Surrogate-model predictions for possibly hypothetical materials (not first-principles results)

ML-r2SCAN+rVV10 with HSE06 band edges gives xenon difluoride (110) [I4/mmm] covered by BST50(110) [I4mm] [perovskite (100)] a valence offset (film less substrate) of 1.48 eV.
an ML model of a dielectric-dependent hybrid with spin–orbit coupling gives a lead zirconate/yttrium indium oxide heterostructure on a (001) KNbO3 substrate (remark: this method failed a lab check) a hole barrier from the first layer into the second of 0.66 eV.
ML-r2SCAN+rVV10 with HSE06 band edges gives the nickel diantimonide (101) [Pnnm]/boron oxide (01-11) [P3121] interface (remark: this method failed a lab check) an electron barrier of 3.57 eV.
ML-r2SCAN+U gives DyGeO3 (space group Pnma) (remark: without LO-TO splitting) a highest zone-center phonon frequency of 698 cm⁻¹.
ML-HSE predicts that AsSbSe glass (atomic ratio As:Sb:Se = 37:12:51) (remark: a learned potential made the glass) has a predicted gap without tail states of 2.01 eV.
ML-r²SCAN gives Cu5AlC (space group P4/mmm) a shear modulus of 58 GPa.
ML-r²SCAN gives Ga on SiGe(110) an interface energy of 0.71 J/m².
ML-r2SCAN+rVV10 gives Tm2TeS2 (space group Immm) a formation energy of -2.16 eV per atom.
ML-r²SCAN gives BaSrSc2O6 (space group P21) (at 300 K) an isotopically pure lattice thermal conductivity of 2.47 W/(m K).
ML-r2SCAN+rVV10 gives K3Bi2InS6 (space group R3m) a shear modulus of 25.2 GPa.
ML-r²SCAN gives amorphous Hf67P33 (remark: a learned potential made the glass; the modulus is about 15% above a fully relaxed glass's) a Young's modulus of 149 GPa.
ML-r2SCAN+rVV10 predicts that Y23.6La8.1Zr6.9O61.4 glass (remark: a learned potential made the glass) has a Young's modulus of 107 GPa.
ML-r2SCAN+rVV10 gives Pbcn CaB2O4(001) on Fm-3m SrSe(100) (remark: this method failed a lab check) a work of separation of 0.47 J/m².
ML-r2SCAN and r2SCAN+rVV10 predicts that Mo2S7 (space group P3m1) has a static dielectric constant of 8.3.
ML-r²SCAN predicts that CrNiIr2Pd12Pt6W2 (space group R3m) has a plasma frequency of 3.47 eV.
ML-r²SCAN predicts that NbCrZn (space group Amm2) has a formation energy of -0.01 eV per atom.